A fitted model's guesses for real and hypothetical materials (not calculations)

At the ML-HSE06 with spin–orbit coupling level, the AlGaSb (68.75% Al)/In$_{0.25}$Al$_{0.75}$As$_{0.75}$Sb$_{0.25}$ heterojunction on a (110) InP substrate (remark: this method failed a lab check) shows a barrier height for holes going from the first layer to the second layer of 0.73 eV.
At the ML-r²SCAN on a learned potential's paths level, Al interstitial migration in Al2 Hf1 Pt4 Sc1 (P$\bar{6}$m2) (path: the easiest) shows a migration energy ΔE$_{m}$ of 0.88 eV.
According to ML-DFT (r2SCAN), Bi2 I1 O4 Yb1 (P4/mmm) (absolute temperature 300 K) has a κ$_{lat}$ without phonon-isotope scattering of 6.2 W/m-K.
According to ML-HSE06 with spin–orbit coupling, the InAlP (31.25% In)/zinc selenide heterojunction on a (110) AlP substrate (remark: this method failed a lab check) has a barrier height for electrons going from the first layer to the second layer of 0.34 eV.
According to ML-r²SCAN+rVV10, Br8 Cd1 Tl2 (P2$_{1}$/c) has an effective hole mass of 3.4 m_0.
According to ML-r²SCAN+rVV10 with HSE06 band edges, P42/mnm MoO2(101) on Fdd2 Ba3P4(010) (remark: this method failed a lab check) has an electron injection barrier of 0.46 eV.
At the ML-DFT (r2SCAN) level, a NiPb electrode on amorphous hafnium oxide (remark: a learned potential made the glass) shows a work of separation W$_{sep}$ without relaxation of 0.20 J m⁻².
According to ML-DD-RSH-CAM, a S antisite on the Zn site (SZn) in Mg26 S27 Zn1 (F$\bar{4}$3m) (remark: further charges may be stable) has a (0/+) charge transition level above the VBM of 1.59 eV.
According to ML-r²SCAN+rVV10 with HSE06 band edges, I-42m Ag2ZnSnS4(103) on P63/mmc MoTe2(0001) has a barrier height for holes going from the film to the substrate of -0.40 eV.
According to ML-DFT (r2SCAN), a dilute Cu dopant in Fe (I$\bar{4}$3m) has an enthalpy of dissolution of the solute from its elemental form of 0.54 eV.
At the ML-DFT (r2SCAN) level, SnSi2H4 (P42/mbc) shows an optical dielectric constant of 6.34.
At the ML-DFT (r2SCAN) level, Al1 Ni1 Pt3 (I4$_{1}$/acd) shows an estimated VBM–CBM gap of 0.00 eV.
According to ML-DFT (r2SCAN), Ca1 Hf1 (Pm$\bar{3}$m) has an incompressibility of 42.6 GPa.
At the ML-r²SCAN+U and HSE06 level, Mn4 Ni4 O23 P6 (P2$_{1}$/c) shows an optical dielectric constant of 3.04.
At the ML-r²SCANh level, Ag1 Ba1 Lu1 S3 (C2/m) shows a static dielectric constant ε$_{0}$ of 15.6.
At the ML-DFT (r2SCAN) level, the InAlAs$_{2}$(110)–Hf$_{2}$Ga interface shows an interfacial energy γ of 0.35 J m⁻².
At the ML-DFT (r2SCAN) level, NiBe30GaO32 (P4/mmm) shows a formation energy from the elements of -2.78 eV atom⁻¹.
According to an ML model of the study of a defect (r²SCAN, against HSE06's band edges, with one trapped carrier's self-interaction removed), a H interstitial ($\mathrm{H_{i}}$) in O3 Si1 Zn1 (R$\bar{3}$) (remark: further charges may be stable) has a defect formation energy for a midgap Fermi level, minimized over the allowed atomic chemical potentials of 1.25 eV.
According to ML-r²SCAN+rVV10 with HSE06 band edges, CdSb-type zinc monoarsenide (010) with a tetragonal MnPd(001) overlayer, fit 2 (remark: this method failed a lab check) has an electron injection barrier of 0.73 eV.
According to ML-DFT (r2SCAN), the Ga4 Pt2 Zr3 (0 0 1) surface (C2/m) has a work function Φ of 4.30 eV.
According to ML-DFT (r2SCAN), In2Ta2NbS6 (R32) has a ħω_p of 2.22 eV.
According to ML-r²SCAN+rVV10, 1L platinum disulfide on a palladium(110) electrode has an ideal work of separation (unrelaxed) of 1.86 J m⁻².
According to ML-DFT (r2SCAN), Rh7Al (P-6m2) has a formation energy from the elements of -0.24 eV atom⁻¹.
At the ML-r²SCAN+rVV10 level, 1L tin monosulfide on an iridium oxide (110) electrode shows an ideal work of separation (unrelaxed) of 2.58 J m⁻².
At the ML-hybrid DFT (HSE06) level, Ba2 Ho1 O6 Ta1 (P3m1) shows an optical dielectric constant of 4.05.
At the ML-r²SCAN, from the Fermi surface level, C3 Hf1 N8 Ti12 (P4$_{1}$) shows a mean plasma frequency of 3.55 eV.
At the ML-DFT (r2SCAN) level, AgNbO3 (Pm-3m) shows an optical dielectric constant of 6.90.
According to ML-DFT (r2SCAN), Ag1 In1 Ni2 (Pmma) has an electrical resistivity at 300 K of 8.7 μΩ-cm.
At the ML-DFT (r2SCAN) level, In4 Nb1 Ti2 (P$\bar{1}$) shows an estimated VBM–CBM gap of 0.00 eV.
At the ML-DFT (r2SCAN) level, In1 Nb18 Sb11 Si27 (P2/c) shows a formation energy from the elements of -0.43 eV atom⁻¹.
At the ML-hybrid DFT (HSE06) level, Ag substituting for O (AgO) in Al6 Ge1 O23 Sn6 (C2/m) (remark: further charges may be stable) shows a (-/0) charge transition level above the VBM of 3.71 eV.
At the ML-r²SCAN+rVV10 level, monolayer ZrSe2 on ZrSiTe shows an ideal work of separation (unrelaxed) of 0.27 J m⁻².